Machine-learning estimates, not calculations

* polar orthorhombic HfO2 (Pca21), interstitial copper beside a vacancy on the hafnium site: estimated HSE06 (remark: shallow levels aren't counted) E(-1/-2) − E_VBM 1.72 eV